# Output of a DFT surrogate (not simulated directly)

Calculations on Sr2Cr8Ag3O16 (space group F222) with ML-r2SCAN+U (remark: without LO-TO splitting) yield a top optical phonon of 698 cm-1.
Calculations on orthorhombic HgZnBeTe3 (space group No. 20) with ML-r2SCAN+rVV10 (remark: without LO-TO splitting) yield a top optical phonon of 449 cm-1.
Calculations on rhombohedral SrMgTe2 (space group No. 166) with ML-r2SCAN meta-GGA (remark: without LO-TO splitting) yield a top optical phonon of 209 cm-1.
Calculations on triclinic ScGe5Bi4BO17F4 (space group No. 2) with ML-r2SCAN+U (remark: without LO-TO splitting) yield a top optical phonon of 1045 cm-1.
With ML-r2SCAN meta-GGA, we obtain for AlGaP2 (space group Pa-3) (remark: without LO-TO splitting) a top optical phonon of 426 cm-1.
With ML-r2SCAN meta-GGA, we obtain for RaTeO3 (space group R3m) (remark: without LO-TO splitting) a top optical phonon of 666 cm-1.
Calculations on triclinic Pb2SiO4 (space group No. 2) with ML-r2SCAN meta-GGA (remark: without LO-TO splitting) yield a top optical phonon of 954 cm-1.
With ML-r2SCAN meta-GGA, we obtain for HfO (space group P-62m) (remark: without LO-TO splitting) a top optical phonon of 562 cm-1.
With ML-HSE06 hybrid DFT, we obtain for orthorhombic Ho2NiGeO6 (space group No. 29) (remark: without LO-TO splitting) a top optical phonon of 751 cm-1.
Calculations on K4Bi24As21P9 (space group F-43m) with ML-r2SCAN+rVV10 (remark: without LO-TO splitting) yield a top optical phonon of 373 cm-1.
Calculations on monoclinic Dy6Pt2O (space group No. 14) with ML-r2SCAN meta-GGA (remark: without LO-TO splitting) yield a top optical phonon of 292 cm-1.
Calculations on tetragonal MgSn3Se4 (space group No. 121) with ML-r2SCAN+rVV10 (remark: without LO-TO splitting) yield a top optical phonon of 242 cm-1.